ML-r²SCAN predicts that SnCsSb (P3m1) has a mean linear thermal expansion at 300 K of 16 ppm/K. ML-r²SCAN, quasi-harmonic to first order predicts that Ra3Pt2Au4S6 (I41/amd) has a mean linear thermal expansion at 300 K by r2SCAN of 9 10⁻⁶/K. ML-r²SCAN, quasi-harmonic to first order predicts that Ti2GaC (P63/mmc) has a mean linear thermal expansion at 300 K by r2SCAN of 7 10⁻⁶/K. ML-r²SCAN, quasi-harmonic to first order predicts that AlY₂Li₃N₄ (P3̄m1) has a mean linear thermal expansion at 300 K by r2SCAN of 11 10⁻⁶/K. ML-r²SCAN predicts that Co₁₂LuB₆ (Pca2₁) has a mean linear thermal expansion at 300 K of 9 ppm/K. ML-r²SCAN predicts that ordered FeAs₀.₅P₁.₅ (Pm) has a mean linear thermal expansion at 300 K of 7 ppm/K. ML-r²SCAN, quasi-harmonic to first order gives InCd₃NS₃ (Cm) a mean linear thermal expansion at 300 K by r2SCAN of 4 10⁻⁶/K. ML-r²SCAN+rVV10 gives Li₈Ba₃KAs₇ (R3) a mean linear thermal expansion at 300 K of 21 ppm/K. ML-r²SCAN gives Ta₅Si₄ (P2₁/c) a mean linear thermal expansion at 300 K of 7 ppm/K. ML-r²SCAN, quasi-harmonic to first order gives Pd₁₀Li₅Si₁₆ (F4̄3m) a mean linear thermal expansion at 300 K by r2SCAN of 12 10⁻⁶/K. ML-r²SCAN predicts that MgCuO2 (P4/mmm) has a mean linear thermal expansion at 300 K of 11 ppm/K. ML-r²SCAN, quasi-harmonic to first order predicts that IrGa₆Hf₂₁N₆O₄₅ (P1̄) has a mean linear thermal expansion at 300 K by r2SCAN of 6 10⁻⁶/K. ML-r²SCAN gives GeBi₅Pd₆Au₄ (Pmm2) a mean linear thermal expansion at 300 K of 16 ppm/K. ML-r²SCAN, quasi-harmonic to first order predicts that PtNi₂₁Ga₉V₃ (C2/m) has a mean linear thermal expansion at 300 K by r2SCAN of 12 10⁻⁶/K. ML-r²SCAN+rVV10, quasi-harmonic to first order gives SrNi₂SiTe₄ (P1̄) a mean linear thermal expansion at 300 K by r2SCAN of 15 10⁻⁶/K. ML-r²SCAN+rVV10, quasi-harmonic to first order predicts that ordered Cs₂Te₀.₅Se₀.₅ (P4/mmm) has a mean linear thermal expansion at 300 K by r2SCAN of 25 10⁻⁶/K. ML-r²SCAN, quasi-harmonic to first order gives PtRhNi₂ (I4̄m2) a mean linear thermal expansion at 300 K by r2SCAN of 11 10⁻⁶/K. ML-r²SCAN, quasi-harmonic to first order gives Ir₇InZn₇Y₁₄ (Pm) a mean linear thermal expansion at 300 K by r2SCAN of 11 10⁻⁶/K. ML-r²SCAN, quasi-harmonic to first order gives GaMg₄Gd₆BO₁₆ (P1̄) a mean linear thermal expansion at 300 K by r2SCAN of 9 10⁻⁶/K. ML-r²SCAN, quasi-harmonic to first order predicts that BiSc₆As₃PC (Cmmm) has a mean linear thermal expansion at 300 K by r2SCAN of 10 10⁻⁶/K. ML-r²SCAN, quasi-harmonic to first order gives In₂ZnCa₄ (R3̄m) a mean linear thermal expansion at 300 K by r2SCAN of 20 10⁻⁶/K. ML-r²SCAN, quasi-harmonic to first order predicts that Hf16Ti8Al21In3Sb8 (Imm2) has a mean linear thermal expansion at 300 K by r2SCAN of 9 10⁻⁶/K. ML-r²SCAN, quasi-harmonic to first order predicts that SrSiP₂ (P4₁2₁2) has a mean linear thermal expansion at 300 K by r2SCAN of 12 10⁻⁶/K. ML-r²SCAN predicts that Pd₂YP₂ (I4/mmm) has a mean linear thermal expansion at 300 K of 14 ppm/K.